Provenance: each value below was estimated by a machine-learned model emulating the named method, and none was calculated or measured. Some random noise has been added.

Estimated HSE06 predicts the overall cluster binding energy (all species neutral, positive when more stable than the fully separated parts) for the MgSn3V complex in diamond-cubic Ge (Fd-3m) to be 3.3 eV.
Result for interstitial Au next to interstitial Li in zinc-blende SiGe (F-43m, an ordered alloy), estimated HSE06 level, binding energy for neutral pair from neutral constituents (positive means attraction): 0.54 eV.
Note on the Li-H pair (Li_i–H_i) in Ge (germanium): pair binding energy (positive if bound) for neutral pair from neutral constituents with estimated HSE06 is 0.8 eV.
Estimated HSE06 predicts the association energy (neutral pair from neutral constituents, isolated defects minus complex) for the Na$_{Si}$-Fe$_{i}$ associate in Si-I to be 2.3 eV.
When the BiBe2V complex in diamond-cubic Ge is treated with estimated HSE06, the vacancy-dopant cluster binding energy (amount by which the neutral cluster lies below all its isolated neutral parts) is 3.2 eV.
This section concerns a pair made of substitutional Bi on the Ge site and substitutional Sc on the Ge site in zinc-blende GeSi (F4̄3m, ordered alloy phase), whose Eb (energy released on pairing) for neutral pair from neutral constituents in estimated HSE06 is 1.25 eV.
The estimated HSE06 data give the pairing energy for neutral pair from neutral constituents (isolated defects minus complex) for Sr on Si's site next to interstitial Fe in zinc-blende SiGe (F-43m, an ordered alloy) as 2.2 eV.
For the binding energy of the complex (neutral pair from neutral constituents, energy cost of separating the pair) of a Be atom occupying a Si lattice site neighboring an Au atom occupying a Si lattice site in zinc-blende Si0.5Ge0.5 (F-43m, ordered arrangement of the alloy atoms), estimated HSE06 yields about 0.66 eV.
Method: estimated HSE06; property: binding energy of the complex (> 0 is attractive) for neutral defects; structure: the Sb_Ge–Agᵢ pair in diamond-cubic germanium (Fd3̄m); value: 0.30 eV.
Result for Cu on Si's site next to Ta on Si's site in zinc-blende SiGe (F-43m, an ordered alloy), estimated HSE06 level, E<sub>b</sub> (positive = bound) for neutral defects: 1.6 eV.
The table lists the estimated HSE06 association energy (neutral defects, positive means attraction) for fluorine on the germanium site next to a missing germanium atom in zinc-blende SiGe (compositionally ordered alloy) as 2.18 eV.
In estimated HSE06, the binding energy E$_{b}$ (positive means attraction) for neutral pair from neutral constituents associated with Ag on Ge's site next to Pd on Si's site in zinc-blende SiGe (F-43m, an ordered alloy) is 1.1 eV.
